Surrogate-model predictions

According to surrogate r2SCAN+rVV10, Zn(0001)/BeO(10−10) (remark: this method failed a lab check: a work of adhesion's change between two substrates) has a reversible work per unit area to separate the interface into two free surfaces of 0.38 J/m^2.
At the surrogate r2SCAN+rVV10 level, Im-3m Mo(111) on P21/c BaO2H2(001) (remark: this method failed a lab check: work of separation) shows a work per unit area to separate the interface into two free surfaces of 1.13 J/m^2.
According to surrogate r2SCAN+rVV10, I4/mcm Zr2Si(211) on Fm-3m Au(110) has a work per unit area to separate the interface into two free surfaces of 3.33 J/m^2.
At the surrogate r2SCAN+rVV10 level, Hf(0001) with a NbIr(101) overlayer shows a work per unit area to separate the interface into two free surfaces of 4.79 J/m^2.